Surrogate-model predictions

## 4H-SiC (P63mc), Pd on C's site next to interstitial Li
ML-estimated HSE06 results
E_b for Pd_C (q = -1) + Li_i (q = +1) ⇌ (Pd_C–Li_i) (q = 0) (energy cost of separating the pair): 1.28 eV

## HfO2 (Pca2_1), tungsten–beryllium defect pair (W_Hf–Be_Hf)
estimated HSE06 results
E_b for E_F at the CBM (energy cost of separating the pair): -1.1 eV

## α-GaN, strontium–phosphorus defect pair (Sr_Ga–P_N)
ML-estimated HSE06 results
remark: shallow levels aren't counted
(+/0) CTL above the VBM: 0.79 eV